Output of a DFT surrogate for possibly hypothetical materials (not simulated directly)

crystal & functional & remark & Young's modulus [GPa] \\
\hline
amorphous Sb19Ge18Se63 & ML-r2SCAN+rVV10 & a learned potential made the glass & 16.9 \\
amorphous Si72Zr18Ti10 oxide & ML-r2SCAN+rVV10 & a learned potential made the glass & 67 \\
Sb0.34As0.34Se0.32 glass & ML-r2SCAN+rVV10 & a learned potential made the glass & 24.3 \\
glassy La0.94Mo0.06 (ρ = 2.264 g/cm³) & ML-r2SCAN+rVV10 & a learned potential made the glass & 34.4 \\
La0.56Nb0.28Ti0.08Al0.08O1.82 glass & ML-r2SCAN+rVV10 & a learned potential made the glass & 84 \\
Mo0.57N0.27Si0.08Hf0.08 glass & ML-r²SCAN & a learned potential made the glass; the modulus is about 15% above a fully relaxed glass's & 204 \\
glassy Sn0.68C0.32 (ρ = 2.321 g/cm³) & ML-r2SCAN+rVV10 & a learned potential made the glass & 80 \\
Hf0.43Y0.32Si0.25O1.84 glass & ML-r2SCAN+rVV10 & a learned potential made the glass & 115 \\
glassy W0.68Co0.19Y0.07B0.06 & ML-r²SCAN & a learned potential made the glass; the modulus is about 15% above a fully relaxed glass's & 176 \\
lanthanum hafnium oxynitride glass (Hf/(La+Hf) = 0.41, N/(N+O) = 0.76) & ML-r2SCAN+rVV10 & a learned potential made the glass & 90 \\
Te0.91Sb0.09 glass & ML-r2SCAN+rVV10 & a learned potential made the glass & 19.7 \\
amorphous Ge46S39Te15 & ML-r2SCAN+rVV10 & a learned potential made the glass & 28.8 \\